A fitted model's guesses for real and hypothetical materials (not calculations):

Calculations on monoclinic SrSi₂O₅ in C2, no. 5 with ML-HSE06 hybrid DFT yield a reflectance R (hν < Eg) of 0.064.

With ML-r2SCAN meta-GGA, we obtain for orthorhombic Ga₅Si₂Te in Pbam, no. 55 a lowest bare plasma energy over all polarisations of 3.2 eV.

Calculations on orthorhombic CaSrZnO₃ in Cmcm, no. 63 with ML-r2SCAN meta-GGA yield a r²SCAN energy gap without spin-orbit interaction of 2.9 eV.

Calculations on tetragonal Y₃V₂Au in P4/mmm, no. 123 with ML-r2SCAN meta-GGA yield a cohesive energy with SOC of 4.3 eV per atom.